These calculated values have been blurred a little, so none is exact.

The approximate r2SCAN data give the binding energy (> 0 is attractive) for ($\mathrm{Va_{Zn}}$–$\mathrm{Va_{Zn}}$)$^{3-}$ formed from $\mathrm{Va_{Zn}}^{2-}$ + $\mathrm{Va_{Zn}}^{-}$ for a vacancy of Zn next to a vacancy of Zn in InGaZnO4 (P2/m, an ordered alloy) (remark: v_Zn–v_Zn can rearrange into a lower defect) as about -0.24 eV.
Based on approximate r2SCAN, the binding energy (> 0 is attractive) for ($\mathrm{La_{Al}}$–$\mathrm{Va_{Al}}$)$^{0}$ formed from $\mathrm{La_{Al}}^{0}$ + $\mathrm{Va_{Al}}^{0}$ for La on Al's site next to a vacancy of Al in α-Al2O3 (R-3c) (remark: La_Al–v_Al(0) can rearrange into a lower defect; the host may rearrange around La_Al–v_Al(0); La_Al–v_Al can rearrange into a lower defect; v_Al can rearrange into a lower defect) is estimated at about 1.61 eV.
Result for the $\mathrm{Va_{N}}$-$\mathrm{Si_{B}}$ complex in hexagonal BN, approximate HSE06 level, binding energy (> 0 is attractive) for ($\mathrm{Si_{B}}$–$\mathrm{Va_{N}}$)$^{+}$ formed from $\mathrm{Si_{B}}^{+}$ + $\mathrm{Va_{N}}^{0}$: about 2.52 eV.
What does approximate HSE06 give for the binding energy (> 0 is attractive) for ($\mathrm{F_{O}}$–$\mathrm{Va_{O}}$)$^{0}$ formed from $\mathrm{F_{O}}^{0}$ + $\mathrm{Va_{O}}^{0}$ of F on O's site next to a vacancy of O in rutile TiO2 (P42/mnm) (remark: sensitive to the host's soft mode)? -0.03 eV.
Method: approximate r2SCAN; property: binding energy (> 0 is attractive) for ($\mathrm{Zn_{Ga}}$–$\mathrm{Va_{Ga}}$)$^{-}$ formed from $\mathrm{Zn_{Ga}}^{-}$ + $\mathrm{Va_{Ga}}^{0}$; structure: the $\mathrm{Va_{Ga}}$-$\mathrm{Zn_{Ga}}$ complex in InGaZnO$_{4}$ (P2/m, ordered alloy) (remark: the host may rearrange around Zn_Ga–v_Ga(-1); the host may rearrange around v_Ga(0); v_Ga can rearrange into a lower defect); value: about 0.4 eV.
Note that the approximate HSE06 binding energy (> 0 is attractive) for ($\mathrm{Ge_{Si}}$–$\mathrm{Si_{N}}$)$^{+}$ formed from $\mathrm{Ge_{Si}}^{0}$ + $\mathrm{Si_{N}}^{+}$ for the $\mathrm{Si_{N}}$-$\mathrm{Ge_{Si}}$ complex in beta-Si$_{3}$N$_{4}$ (remark: Ge_Si–Si_N(+1) can rearrange into a lower defect; the host may rearrange around Ge_Si–Si_N(+1); Ge_Si–Si_N can rearrange into a lower defect) is about 1.0 eV.
For the $\mathrm{H_{i}}$-$\mathrm{F_{i}}$ complex in monoclinic HfO$_{2}$ (remark: F_i–H_i can rearrange into a lower defect; F_i can rearrange into a lower defect), the binding energy (> 0 is attractive) for ($\mathrm{F_{i}}$–$\mathrm{H_{i}}$)$^{0}$ formed from $\mathrm{F_{i}}^{-}$ + $\mathrm{H_{i}}^{+}$ expected from approximate HSE06 is 0.95 eV.
For the $\mathrm{Si_{Al}}$-$\mathrm{Be_{Al}}$ complex in wurtzite AlN (P6$_{3}$mc), we find the approximate r2SCAN binding energy (> 0 is attractive) for ($\mathrm{Be_{Al}}$–$\mathrm{Si_{Al}}$)$^{0}$ formed from $\mathrm{Be_{Al}}^{-}$ + $\mathrm{Si_{Al}}^{+}$ to be about 0.80 eV.
Next is the $\mathrm{Zr_{Hf}}$-$\mathrm{Ba_{Hf}}$ complex in monoclinic HfO$_{2}$, where approximate HSE06 puts the binding energy (> 0 is attractive) for Fermi level in the middle of the gap at 0.05 eV.
We report the approximate PBE0 binding energy (> 0 is attractive) for ($\mathrm{Al_{Y}}$–$\mathrm{Si_{Y}}$)$^{-}$ formed from $\mathrm{Al_{Y}}^{0}$ + $\mathrm{Si_{Y}}^{-}$ for the $\mathrm{Si_{Y}}$-$\mathrm{Al_{Y}}$ complex in cubic Y$_{2}$O$_{3}$ as about 0.4 eV.
For reference, the approximate HSE06 binding energy (> 0 is attractive) for ($\mathrm{B_{N}}$–$\mathrm{Be_{B}}$)$^{+}$ formed from $\mathrm{B_{N}}^{+}$ + $\mathrm{Be_{B}}^{0}$ for B on N's site next to Be on B's site in h-BN (P63/mmc) (remark: B_N–Be_B(+1) may not be converged; B_N(+1) may not be converged) is about 3.2 eV.
The approximate HSE06 binding energy (> 0 is attractive) for Fermi level at the conduction band minimum for the $\mathrm{O_{i}}$-$\mathrm{Hf_{La}}$ complex in hexagonal La$_{2}$O$_{3}$ (P-3m1) (remark: the host may rearrange around Hf_La–O_i(-3)) is 0.65 eV.
